Estimated by a model fitted to DFT

| crystal | system | method | remark | ε(-1/-2) above the valence band maximum [eV] |
|---|---|---|---|---|
| monoclinic ZrO2 | Ge on the Zr site next to O on the Zr site | ML-predicted HSE06 | shallow levels aren't counted | 3.31 |